Approximate values: calculated results with some random noise added.

Question: For the C–C complex (C(N)–C(N)) in wurtzite AlN, what is the complex binding energy (energy released on pairing) for C(N) (q = -1) + C(N) (q = -1) ⇌ (C(N)–C(N)) (q = -2) in approximate r²SCAN? Answer: -0.83 eV.
For vacancy-mediated In diffusion on the Cu sublattice in fcc Cu, approximate r²SCAN gives the diffusion activation energy Q as 1.24 eV.
The approximate r2SCAN with HSE06 band edges prediction for the hole Schottky barrier of a PtGe/GaSb(001) Schottky junction (remark: this method failed a lab check: a barrier's change between two contacts on one III–V crystal; this method failed a lab check: a barrier's change between two nitrides or other such compounds on Si or Ge) is about -0.16 eV.
According to approximate PBE0, the complex binding energy (energy released on pairing) for Li(Mg) (q = 0) + Na(Mg) (q = 0) ⇌ (Li(Mg)–Na(Mg)) (q = 0) for Li on Mg's site next to Na on Mg's site in MgO (Fm-3m) equals 0.2 eV.
As for vacancy-mediated C diffusion on the N sublattice in hexagonal BN (q=0), the highest solute-jump saddle-point energy E_sp with approximate r²SCAN comes out at 5.00 eV.
With approximate r2SCAN+rVV10 with HSE06 band edges, the ΔE_c (PtSSe relative to SnSb2Te4) for PtSSe/SnSb2Te4 bilayer is about 0.74 eV.
Note that the approximate r²SCAN segregation energy relative to bulk silicon for Mg substituting for Si at the interface between GaP and the Si(001) substrate (0.84×10¹⁴ cm⁻²) is -1.9 eV.
With the approximate r²SCAN functional, the highest solute-jump saddle-point energy E_sp for vacancy-mediated Cu diffusion on the Cd sublattice in zinc blende CdTe (q=-3) (remark: The guest and the vacancy have formal charges of one sign, so they may repel, and be kept together only by the definition) works out to 0.84 eV.
If you need the hole Schottky barrier for a Cu(110) contact on Sr2SnS4(010) (remark: this method failed a lab check: a barrier's change between two metals on one substrate), approximate r2SCAN+rVV10 with HSE06 band edges gives about 2.16 eV.
System: Cl in an interfacial interstitial site of the Si0.75Ge0.25/Si(110) heterostructure (0.6×10¹⁴ cm⁻²) (remark: the alloy is an ordered stand-in); functional: approximate r²SCAN; segregation energy from bulk Si0.75Ge0.25: 0.05 eV.
We report the approximate r²SCAN (5+/3+) transition level above the valence band for the C–F complex (C(O)–F(O)) in c-In2O3 (remark: the host may rearrange around C_O–F_O(+5); C_O–F_O(+5) may not be converged) as about 1.22 eV.
Question: For the Sb2TeSe2(0001)/Ba2SnO4(001) heterojunction, what is the ΔE_c (Sb2TeSe2 relative to Ba2SnO4) in approximate r2SCAN+rVV10 with HSE06 band edges? Answer: -2.55 eV.
For reference, the approximate HSE06 complex binding energy (energy released on pairing) for Fermi energy at the conduction band edge for a defect pair of Mg on the Si site and vanadium on the Si site in 4H-SiC (P63mc) is -0.64 eV.
System: N substituting for As or P at the In0.5Ga0.5As/InP(001) interface (1.43×10¹⁴ cm⁻²); functional: approximate r²SCAN; segregation energy from bulk In0.5Ga0.5As: -0.06 eV.
Applied to a largely disordered LaTi/a-Al2O3 gate stack (remark: a learned potential made the glass), approximate r²SCAN gives the rigid work of separation as 4.06 J m-2.
Within approximate r²SCAN, the E(Si site, 6th atomic layer of Si) − E(main interface site) for substitutional B on Ge or Si sites at the Si0.75Ge0.25/Si(001) interface (1.69×10¹⁴ cm⁻²) (remark: the alloy is an ordered stand-in) comes to about 0.07 eV.
The approximate r²SCAN E_m (3D, upper bound) for migration of the H interstitial in ordered ferroelectric HfZrO4 (q=+1) is about 1.15 eV.
For C_Ge or C_Si at the interface between Si and the Si0.75Ge0.25(001) substrate (0.41×10¹⁴ cm⁻²) (remark: the alloy is an ordered stand-in), the segregation energy relative to bulk silicon expected from approximate r²SCAN is about -0.06 eV.
